# Predictions of a model fitted to DFT for real and hypothetical materials

Compound; Space group; System; Functional; Remark; Formation energy with Fermi level in mid gap [eV]
Mg2SSe; Cm; interstitial S, in the growth that favours it most; ML-r²SCAN+rVV10 with HSE06 band edges; further charges may be stable; 1.62